README: all listed values are machine-learned estimates of what the stated method would give and should not be cited as calculations or measurements. Some random noise has been added.

The interstitial binding energy (relative to the existing neutral cluster and a distant neutral interstitial, positive if bound) that ML-predicted HSE06 assigns to the complex formed when interstitial Cr joins the vacancy-centred P3V cluster in germanium is 4.1 eV.
Estimated defect-pair binding energy for substitutional Si directly beside vanadium at an interstitial site in germanium (remark: all defects neutral) (ML-predicted HSE06): 0.4 eV.
We report the ML-predicted HSE06 binding energy (drop in energy from two distant neutral defects to one neutral pair) for the nearest-neighbour pair of O occupying one Ge site and an extra Hf atom between lattice sites in SiGe (F-43m) as 2.72 eV.
This section concerns the vacancy-dopant cluster Mg2V in Si (Fd-3m) with the Ag_i defect attached (remark: all defects neutral), whose incremental interstitial binding energy in ML-predicted HSE06 is 2.89 eV.
This section concerns substitutional Nb on the Si site with the F interstitial as its nearest neighbour in silicon (remark: all defects neutral), whose defect-defect binding energy in ML-predicted HSE06 is about 2.21 eV.
With ML-predicted HSE06, the pair binding energy for an interstitial Ni atom immediately neighbouring the Sc interstitial in SiGe, ordered as zinc blende (the real alloy is random) (remark: all defects neutral) is 1.2 eV.
With the ML-predicted HSE06 functional, the interstitial-to-cluster binding energy for an interstitial Al atom trapped by a vacancy decorated with three Bi on adjacent substitutional sites in Ge (remark: all defects neutral) works out to about 2.48 eV.
[ML-predicted HSE06] The pair binding energy (neutral charge states, negative if unbound) for Be occupying one Si site directly beside substitutional W on the Si site in Si (Fd-3m) is 0.3 eV.
When the 1NN complex of interstitial Ni with a single Zn atom replacing Si in SiGe is treated with ML-predicted HSE06, the defect-pair binding energy (all species neutral, positive for attraction) is about 1.6 eV.
For a system consisting of a single Sn atom replacing Ge and a single Cu atom replacing Si on neighbouring sites in SiGe (F-43m) (remark: all defects neutral), the ML-predicted HSE06 pairwise binding energy is about 0.55 eV.
For the Ga-on-Si substitution immediately neighbouring Re on the Ge sublattice in SiGe, ordered as zinc blende (the real alloy is random) (remark: all defects neutral), ML-predicted HSE06 gives the binding energy as 0.04 eV.
Within ML-predicted HSE06, the association energy (energy released on pairing, with all species neutral) for the nearest-neighbour pair of In at a site normally held by Si and a vacant Ge site in SiGe, ordered as zinc blende (the real alloy is random) comes to 1.5 eV.
The overall cluster binding energy (all species neutral, positive when more stable than the fully separated parts) obtained with ML-predicted HSE06 for a vacancy with two Zn and one B on neighbouring lattice sites in germanium is 1.9 eV.
ML-predicted HSE06 predicts the pair binding energy (neutral charge states, negative if unbound) for H at a site normally held by Si and In occupying one Ge site in adjacent positions in the SiGe (F-43m) lattice to be 1.5 eV.
Within ML-predicted HSE06, the pair dissociation energy (energy needed to split the neutral pair into isolated neutral defects) for one F atom in an interstitial position as a nearest neighbour of one Cd atom in place of a host Si atom in SiGe (F-43m) comes to about 0.9 eV.
With exchange and correlation described by ML-predicted HSE06, the pair dissociation energy (energy needed to split the neutral pair into isolated neutral defects) for a pair of adjacent defects in SiGe (F-43m) comprising In occupying one Si site and an interstitial F atom is 0.6 eV.
